KSb [#14], oxygen atom occupying an antimony lattice site (OSb) by ML-DFT-HSE06 (remark: further charges may be stable) => donor level (1+/0) above E_v 0.41 eV
GdCuMnSe3 [P21/m] by ML-r2SCAN and HSE06 => electronic contribution to the dielectric constant 7.98
glassy nickel-iron-boron (61 at.% Ni, 20 at.% Fe and 19 at.% B) by ML-DFT-r2SCAN (remark: a learned potential made the glass) => density 8.17 g/cm³
Na3Sc3TiS8 [#166] by ML-r2SCAN+rVV10 (remark: without LO-TO splitting) => maximum zone-center phonon frequency (no LO-TO splitting) 347 cm-1
Ge2IBr3 [#12], (001) surface by ML-DFT-r2SCAN => ionization energy 6.20 eV
Fm-3m KI(100) on Pnnm RuAs2(010), fit 2 by ML-r2SCAN+rVV10 with HSE06 band edges => VBO (film − the substrate) -1.22 eV
Si/Si0.125Ge0.75Sn0.125 interface grown on Si0.625Ge0.375(001) by ML-HSE06 + SOC (remark: this method failed a lab check) => CBO (second layer − the first layer) 0.46 eV
YCd3NP2 [#156] by ML-r2SCAN+rVV10 => predicted energy band gap 0.57 eV
MoSnSi [#129], (111) surface by ML-DFT-r2SCAN => γ_surf 1.51 J/m²
TaVSeC [P-3m1], (0001) surface by an ML model of the study of adsorption in HSE06+D4 (starting from r2SCAN's structures) => ΔE_ads of H (HSE06-D4) 0.21 eV
NiAl(110)/LaB6(111) interface by ML-r2SCAN+rVV10 (remark: this method failed a lab check) => separation work 1.83 J/m²
BaxPb1−xZrO3 (x = 0.5)/LaScxIn1−xO3 (x = 0.5) interface grown on BiIn0.75Lu0.25O3(001) by an ML model of a dielectric-dependent hybrid + SOC (remark: this method failed a lab check) => CBO (second layer − the first layer) 1.54 eV